# Predictions of a model fitted to DFT

[ML-r2SCAN+rVV10] a-La-Ti-Zr-O (cation ratio La:Ti:Zr = 58:31:11) (remark: a learned potential made the glass): density = 5.59 g/cm³
[ML-r2SCAN+rVV10] amorphous Ge24Te61Se15 (remark: a learned potential made the glass): density = 5.19 g/cm³
[ML-r2SCAN+rVV10] amorphous Hf40Zr36Al24 oxynitride with 65% N (remark: a learned potential made the glass): density = 7.08 g/cm³
[ML-r2SCAN+rVV10] amorphous Al55La37Ba8 oxide (remark: a learned potential made the glass): density = 4.69 g/cm³
[ML-r2SCAN+rVV10] amorphous B45As45W10 oxide (remark: a learned potential made the glass): density = 3.52 g/cm³
[ML-r2SCAN+rVV10] a-Si-Zn-Sn-Al-O (cation ratio Si:Zn:Sn:Al = 40:32:19:9) (remark: a learned potential made the glass): density = 4.11 g/cm³
[ML-r²SCAN] amorphous Cu55Si25P20 (remark: a learned potential made the glass): density = 5.56 g/cm³
[ML-r2SCAN+rVV10] a-Se-Al-Si-Sb (22 at.% Al, 19 at.% Si and 5 at.% Sb, balance Se) (remark: a learned potential made the glass): density = 3.65 g/cm³
[ML-r²SCAN] W-Ir-Ti-Zr amorphous alloy (32 at.% Ir, 12 at.% Ti and 10 at.% Zr, balance W) (remark: a learned potential made the glass): density = 15.63 g/cm³
[ML-r2SCAN+rVV10] a-Te-S-Ag (36 at.% S and 13 at.% Ag, balance Te) (remark: a learned potential made the glass): density = 5.27 g/cm³
[ML-r2SCAN+rVV10] amorphous Te83Si17 oxide (remark: a learned potential made the glass): density = 5.15 g/cm³
[ML-r2SCAN+rVV10] amorphous Hf47Al35Si18 oxide (remark: a learned potential made the glass): density = 6.28 g/cm³
[ML-r2SCAN+rVV10] a-Se-Ge-S-Ag (31 at.% Ge, 31 at.% S and 5 at.% Ag, balance Se) (remark: a learned potential made the glass): density = 3.90 g/cm³
[ML-r2SCAN+rVV10] a-Si-Ca-S-Zr (30 at.% Ca, 26 at.% S and 12 at.% Zr, balance Si) (remark: a learned potential made the glass): density = 3.11 g/cm³
[ML-r²SCAN] amorphous Fe74B13Ca13 (remark: a learned potential made the glass): density = 5.93 g/cm³
[ML-r2SCAN+rVV10] amorphous Ni58Ta33Al9 oxide (remark: a learned potential made the glass): density = 6.72 g/cm³
[ML-r2SCAN+rVV10] a-Ge-Te-Se (32 at.% Te and 18 at.% Se, balance Ge) (remark: a learned potential made the glass): density = 5.28 g/cm³
[ML-r2SCAN+rVV10] a-Te-As-Nb-Se (24 at.% As, 17 at.% Nb and 4 at.% Se, balance Te) (remark: a learned potential made the glass): density = 5.41 g/cm³
[ML-r2SCAN+rVV10] a-Al-Zr-Si-O (cation ratio Al:Zr:Si = 59:32:9) (remark: a learned potential made the glass): density = 3.95 g/cm³
[ML-r2SCAN+rVV10] a-In-Zr-Hf-O (cation ratio In:Zr:Hf = 83:9:8) (remark: a learned potential made the glass): density = 6.97 g/cm³
[ML-r2SCAN+rVV10] a-Sn-Si-Zn-O (cation ratio Sn:Si:Zn = 63:25:12) (remark: a learned potential made the glass): density = 5.37 g/cm³
[ML-r2SCAN+rVV10] a-Hf28.6Al9.5O42.7N19.2 (remark: a learned potential made the glass): density = 8.62 g/cm³
[ML-r2SCAN+rVV10] amorphous Au58As42 oxide (remark: a learned potential made the glass): density = 6.42 g/cm³
[ML-r2SCAN+rVV10] a-Zn-Zr-O (cation ratio Zn:Zr = 90:10) (remark: a learned potential made the glass): density = 5.53 g/cm³